ML-r2SCAN+rVV10 gives a (100)-oriented surface of Ga₂Cu₃S₅ (Pnma, no. 62) a surface energy σ of 0.63 J/m2. ML-HSE06 hybrid DFT gives Ni substituting for Sc (Ni_Sc) in ordered ScSn₀.₅Ge₀.₅Au (P1, no. 1) (remark: further charges may be stable) a transition level ε(0/-1) measured from the VBM of 0.02 eV. ML-r2SCAN meta-GGA gives a-SiO₂/(Dy,Ce)Ox/a-HfO₂ (Dy:Ce = 75:25 in the interlayer) (remark: a learned potential made the glass; this method failed a lab check; the HfO2 is largely crystalline) a Vt shift of -0.437 V. ML-r2SCAN meta-GGA predicts that Ni₉InGa₂ (P4/mmm, no. 123) has an incompressibility of 192 GPa. ML-r2SCAN+U gives Ag₂Mn(BO₃)₂ (R3̄, no. 148) (remark: without LO-TO splitting) a maximum zone-center phonon frequency (no LO-TO splitting) of 1212 cm⁻¹. ML-r2SCAN+U gives the (110) surface of MgNi3O4 (Pm-3n) (from the bulk band edges) an IP of 4.70 eV. ML-r2SCAN with HSE06 band edges predicts that N substituting for Se (N_Se) in ordered Hf₀.₂₅Zr₀.₇₅Se₂ (P1, no. 1) (remark: further charges may be stable) has a transition level ε(0/-1) measured from the VBM of 0.00 eV. ML-r2SCAN meta-GGA predicts that SrMg₄O₅ (C2/m, no. 12) has an ion-clamped dielectric constant of 3.25. ML-r2SCAN meta-GGA gives Sr₂BeAsN (P2₁/m, no. 11) (remark: without LO-TO splitting) a maximum zone-center phonon frequency (no LO-TO splitting) of 1004 cm⁻¹. ML-r2SCAN meta-GGA predicts that Y in Pt at 650 K has a grain-boundary segregation free energy ΔG_seg of -0.71 eV. ML-r2SCAN meta-GGA gives Ca₃O₂ (Cmcm, no. 63) a G of 40.9 GPa. ML-r2SCAN+rVV10 predicts that c-BN(110) deposited on defect chalcopyrite ZnAl₂Se₄(001), coincidence cell 2 (remark: this method failed a lab check) has a W_sep of 0.49 J/m2.